Machine-learning estimates, not calculations

Within surrogate r²SCAN+rVV10, a film of HfSi₂ (010) on Y₂Si₂O₇ (110) (remark: this method failed a lab check: work of separation) is found to have an ideal work of separation of 1.27 J/m². Within surrogate r²SCAN+rVV10, a film of MgAg (100) on HfC (100) is found to have an ideal work of separation of 2.59 J/m². Within surrogate r²SCAN+rVV10, the Ru (0001)–MgB₂ (101̄1) interface (remark: this method has passed no lab check, and failed one on pairs that react) is found to have an ideal work of separation of 4.01 J/m². Within surrogate r²SCAN+rVV10, a film of ZrSi (010) on Ti₂N (110) is found to have an ideal work of separation of 3.25 J/m². a film of GaGeTe (0001) on BaZnOS (011) was studied in surrogate r²SCAN+rVV10, where its ideal work of separation equals 0.36 J/m². Within surrogate r²SCAN+rVV10, Pm-3m SmRh(110) on Pm-3m LaSn3(100) is found to have an ideal work of separation of 2.16 J/m². Pd(001) on Al-ended Ti2AlC(0001) (211 MAX structure) was studied in surrogate r²SCAN+rVV10 (remark: this method has passed no lab check, and failed one on pairs that react), where its ideal work of separation equals 5.14 J/m². Within surrogate r²SCAN+rVV10, Fm-3m Al(100) on F-43m BeSe(100) (remark: this method failed a lab check: work of separation) is found to have an ideal work of separation of 0.74 J/m². a film of LiRhO₂ (0001) on LaYO₃ (110) was studied in surrogate r²SCAN+rVV10, where its ideal work of separation equals 1.41 J/m². a film of FePd (001) on trigonal La₂O₃ (0001) was studied in surrogate r²SCAN+rVV10 (remark: this method failed a lab check: work of separation), where its ideal work of separation equals 1.78 J/m². a film of Ta₂C (0001) on TiRe (110) was studied in surrogate r²SCAN+rVV10, where its ideal work of separation equals 6.01 J/m². Pbam Y4C5(110) on I4/mmm In(110) was studied in surrogate r²SCAN+rVV10, where its ideal work of separation equals 1.41 J/m². Within surrogate r²SCAN+rVV10, I4/mcm Co2B(211) on P42/mnm ZnF2(101) (remark: this method failed a lab check: work of separation) is found to have an ideal work of separation of 1.07 J/m². a film of BaSiF₆ (101̄0) on Sc₄C₃ (100) was studied in surrogate r²SCAN+rVV10, where its ideal work of separation equals 1.07 J/m². a film of ε-GaSe (0001) on Rb₂TeCl₆ (111) was studied in surrogate r²SCAN+rVV10, where its ideal work of separation equals 0.23 J/m². a film of In (110) on Ti₃InN (100) was studied in surrogate r²SCAN+rVV10, where its ideal work of separation equals 2.14 J/m². Within surrogate r²SCAN+rVV10, a film of RuTe₂ (100) on KCl (110) is found to have an ideal work of separation of 0.23 J/m². Within surrogate r²SCAN+rVV10, a film of Nb (100) on Ni₂Ge (100) is found to have an ideal work of separation of 3.83 J/m². a film of GeSb₂Te₄ (0001) on Ba₃P₂O₈ (0001) was studied in surrogate r²SCAN+rVV10, where its ideal work of separation equals 0.25 J/m². Within surrogate r²SCAN+rVV10, a film of Cr₃C (011) on YB₄ (110) is found to have an ideal work of separation of 4.67 J/m². a film of Ti₂GaN (0001) on TmTl (111) was studied in surrogate r²SCAN+rVV10, where its ideal work of separation equals 2.96 J/m². a film of PdCoO₂ (011̄5) on NbSi₂ (0001) was studied in surrogate r²SCAN+rVV10, where its ideal work of separation equals 3.27 J/m². a film of Nb₃Te (110) on Pd₅B₂ (100) was studied in surrogate r²SCAN+rVV10, where its ideal work of separation equals 4.3 J/m². Within surrogate r²SCAN+rVV10, the Fe (110)–Ta₂O₅ (110) interface (remark: this method failed a lab check: a work of adhesion's change between two substrates) is found to have an ideal work of separation of 1.39 J/m². P-3m1 PdTe2(0001) on P4/mmm MnPt(110) was studied in surrogate r²SCAN+rVV10, where its ideal work of separation equals 1.92 J/m². Within surrogate r²SCAN+rVV10, a film of Ir₂Si (001) on Pt₂Si (101) is found to have an ideal work of separation of 3.01 J/m². a film of TiSi₂ (001) [Fddd] on AlInAs₂ (001) [zincblende (100)] was studied in surrogate r²SCAN+rVV10 (remark: this method failed a lab check: work of separation), where its ideal work of separation equals 1.32 J/m². Cmcm ScGe(111) on P63/mmc ZrNi3(0001) was studied in surrogate r²SCAN+rVV10, where its ideal work of separation equals 2.8 J/m². the Ru (0001)–CaTiO₃ (100) interface was studied in surrogate r²SCAN+rVV10 (remark: this method failed a lab check: a work of adhesion's change between two substrates), where its ideal work of separation equals 1.2 J/m². Within surrogate r²SCAN+rVV10, a film of Pd₃Te₂ (110) on Ni₃Sn₄ (201̄) is found to have an ideal work of separation of 2.2 J/m². a film of Hf₂N₂S (0001) on Pd₃P₂S₈ (0001) was studied in surrogate r²SCAN+rVV10, where its ideal work of separation equals 0.16 J/m². Within surrogate r²SCAN+rVV10, Pm-3m NdCd(110) on R-3c LaAlO3(10-14) (remark: this method failed a lab check: work of separation) is found to have an ideal work of separation of 1.78 J/m².